# Estimates from a network trained on simulations

Q: What does ML-DFT-r2SCAN give for NaZnF3 (P4/mbm)?
A: The predicted band gap is 4.48 eV.

Task: estimate the ML-r2SCAN+rVV10 with HSE06 band edges result for a CuAl₂(110) [I4/mcm]/CdSe(111)A [F4̄3m] stack, fit 4 (remark: this method failed a lab check).
Answer: electron barrier 0.05 eV

Task: estimate the ML-DFT-r2SCAN result for CrTlLiO₄ (#173).
Answer: predicted band gap 2.83 eV

Q: What does ML-DFT-r2SCAN give for Y₃LaO₆ (#5)?
A: The mean electron effective mass is 0.63 m_e.

Q: What does ML-r2SCAN+rVV10 with HSE06 band edges give for a FeRh(110) [Pm3̄m]/RuGa₂(001) [Fddd] stack (remark: this method failed a lab check)?
A: The electron barrier is 0.77 eV.

Task: estimate the ML-DFT-r2SCAN result for Ca2Pt4Ge3As (Cmm2).
Answer: plasma frequency 4.17 eV

Q: What does ML-DFT-HSE06 give for BeTaEuB₃O₉ (#70)?
A: The predicted band gap is 2.01 eV.

Task: estimate the ML-HSE06 + spin-orbit coupling result for Si₀.₃₇₅Ge₀.₆₂₅/Sn (substrate: Si₀.₁₂₅Ge₀.₈₇₅(001)) (remark: this method failed a lab check).
Answer: hole barrier from the first layer into the second -0.37 eV